Estimates for ideal, clean interfaces

P4mm PbTiO3(100) on Pmn21 Cu2CdGeS4(010) by estimated r2SCAN+rVV10 → ideal work of separation 0.5 J m⁻²
tetragonal Nb3Si(100)/ZrSi2-type HfGe2(010) interface by estimated r2SCAN+rVV10 → ideal work of separation 3.6 J m⁻²
Cmcm ZrSi2(021) on Pm-3n V3Sb(100) by estimated r2SCAN+rVV10 → ideal work of separation 3.2 J m⁻²
tetragonal Pd4Se(100)/orthorhombic LaYO3(110) interface by estimated r2SCAN+rVV10 (remark: this method failed a lab check: work of separation) → ideal work of separation 1.5 J m⁻²
tetragonal MoSi2(101)/hexagonal Ru(10-10) interface by estimated r2SCAN+rVV10 → ideal work of separation 5.1 J m⁻²
cubic LaZn(110)/monoclinic CuAl(11-2) interface by estimated r2SCAN+rVV10 → ideal work of separation 2.4 J m⁻²
cubic SrO(100)/tetragonal HgCdTe2(100) [zincblende (110)] interface by estimated r2SCAN+rVV10 → ideal work of separation 0.4 J m⁻²
wurtzite-structured AlN(10−10)/Cd(0001) interface by estimated r2SCAN+rVV10 (remark: this method failed its lab check) → ideal work of separation 1.2 J m⁻²
tetragonal CuInSe2(101)/orthorhombic Ba2ZnBi2(011) interface by estimated r2SCAN+rVV10 → ideal work of separation 1 J m⁻²
Ba(110) on Si2N2O(010) (sinoite structure) by estimated r2SCAN+rVV10 (remark: this method failed its lab check) → ideal work of separation 2.2 J m⁻²
Pnma NiSi(001) on I4/m Nb5Te4(100) by estimated r2SCAN+rVV10 → ideal work of separation 0.9 J m⁻²
L10 NbIr(100)/tetragonal PdSe(001) interface by estimated r2SCAN+rVV10 (remark: this method failed a lab check: work of separation) → ideal work of separation 3.8 J m⁻²
Zr-terminated 211 MAX-structured Zr2SnC(0001)/Ga(010) interface by estimated r2SCAN+rVV10 (remark: this method has passed no lab check, and failed one on pairs that react) → ideal work of separation 3.6 J m⁻²
CsCl-type SmRh(111)/cubic Nb3Pt(111) interface by estimated r2SCAN+rVV10 → ideal work of separation 4.1 J m⁻²
antifluorite K2Te(110)/cubic CdTe(110) interface by estimated r2SCAN+rVV10 → ideal work of separation 0.4 J m⁻²
C15 HfMo2(100)/C15 NdMg2(100) interface by estimated r2SCAN+rVV10 → ideal work of separation 3.1 J m⁻²
F-43m GaN(111)A on Pmc21 AlInN2(110) [wurtzite (10-10)] by estimated r2SCAN+rVV10 → ideal work of separation 2.6 J m⁻²
cubic Nb3Al2C(100)/C15 YNi2(100) interface by estimated r2SCAN+rVV10 → ideal work of separation 3.9 J m⁻²
aluminium diboride-structured MgB2(10−11)/V(110) interface by estimated r2SCAN+rVV10 (remark: this method has passed no lab check, and failed one on pairs that react) → ideal work of separation 4.4 J m⁻²
Pm-3n Cr3Si(111) on Pm-3m Cu3Au(111) by estimated r2SCAN+rVV10 → ideal work of separation 3.5 J m⁻²
tetragonal Hf3Te2(001)/cubic V3Sb(100) interface by estimated r2SCAN+rVV10 → ideal work of separation 1.3 J m⁻²
scheelite-structured PbWO4(101)/Mo(110) interface by estimated r2SCAN+rVV10 (remark: this method failed a lab check: a work of adhesion's change between two substrates) → ideal work of separation 0.8 J m⁻²
cubic Mo3Si(100)/cubic Ca3SnO(100) interface by estimated r2SCAN+rVV10 (remark: this method failed a lab check: work of separation) → ideal work of separation 1.7 J m⁻²
B2 TiRe(110)/γ-Sr2GeSe4(100) interface by estimated r2SCAN+rVV10 (remark: this method failed a lab check: work of separation) → ideal work of separation 1.5 J m⁻²